Estimates for ideal, clean interfaces

Compound  Method  Remark  Result
monoclinic HfO2(10-1) on tetragonal ZnGa2S4(100)  surrogate r2SCAN+rVV10  -  separation work 0.46 J m-2
MgCu2-type YPt2(110) on cubic HoTl(110)  surrogate r2SCAN+rVV10  -  separation work 3.11 J m-2
R-3m Y2C(0001) on R-3m MoB2(10-11)  surrogate r2SCAN+rVV10  -  separation work 3.37 J m-2
Co(0001)/orthorhombic perovskite-type CaTiO3(100) stack  surrogate r2SCAN+rVV10  this method failed a lab check: a work of adhesion's change between two substrates  ideal work of separation (W_sep) 1.29 J m-2
oP10-CrB4(001) on rhombohedral B13C2(0001)  surrogate r2SCAN+rVV10  -  separation work 4.27 J m-2
cubic Fe(100) on tetragonal BaNb4O6(001)  surrogate r2SCAN+rVV10  -  separation work 3 J m-2
B2 TmTl(111) on chalcopyrite AgAlTe2(110)  surrogate r2SCAN+rVV10  this method failed a lab check: work of separation  separation work 1.62 J m-2
Fm-3m TiC(100) on Pm-3m MgPd(100)  surrogate r2SCAN+rVV10  -  separation work 3.25 J m-2
cubic TaIr3(100) on hexagonal MoS2(0001)  surrogate r2SCAN+rVV10  this method failed a lab check: work of separation  separation work 1.85 J m-2
trigonal Ta2C(01-11) on tetragonal TiGa3(101)  surrogate r2SCAN+rVV10  -  separation work 3.25 J m-2
cubic ZnTe(100) on cubic ScPdSb(100)  surrogate r2SCAN+rVV10  -  separation work 1.25 J m-2
Ag(111)/BN(0001) (layered boron nitride type) stack  surrogate r2SCAN+rVV10  this method failed its lab check  ideal work of separation (W_sep) 0.45 J m-2
Mn5Si3-type Ti5Si3(10-10) on cubic SrMg(100)  surrogate r2SCAN+rVV10  -  separation work 2.21 J m-2
Pm-3n Nb3Te(111) on R-3m UO2F2(0001)  surrogate r2SCAN+rVV10  this method failed a lab check: work of separation  separation work 1.99 J m-2
tetragonal Ti5Te4(100) on hexagonal TaB2(10-12)  surrogate r2SCAN+rVV10  -  separation work 1.42 J m-2
Ba(110)/pseudobrookite-type Ta3N5(110) stack  surrogate r2SCAN+rVV10  this method failed its lab check  ideal work of separation (W_sep) 1.45 J m-2
P-3m1 SrMg2Bi2(10-11) on P-3m1 CaCd2Sb2(10-11)  surrogate r2SCAN+rVV10  -  separation work 1.04 J m-2
I4/mcm Ta5Ge3(101) on Pca21 HfO2(210)  surrogate r2SCAN+rVV10  this method failed a lab check: work of separation  separation work 2.05 J m-2
tetragonal Cu2CdGeSe4(001) on cubic Mg3NF3(100)  surrogate r2SCAN+rVV10  -  separation work 0.73 J m-2
orthorhombic Ag2SeO4(001) on zircon-type CaCrO4(110)  surrogate r2SCAN+rVV10  -  separation work 1 J m-2
orthorhombic GeS(100) on tetragonal KN3(001)  surrogate r2SCAN+rVV10  -  separation work 0.21 J m-2
orthorhombic ZrPtGe(100) on orthorhombic perovskite NdScO3(101)  surrogate r2SCAN+rVV10  this method failed a lab check: work of separation  separation work 2.43 J m-2
P63/mmc Ti3AlC2(0001) on P63/mmc La(0001)  surrogate r2SCAN+rVV10  -  separation work 2.56 J m-2
Im-3m Fe(110) on P63/mmc MoTe2(0001)  surrogate r2SCAN+rVV10  this method failed a lab check: work of separation  separation work 1.49 J m-2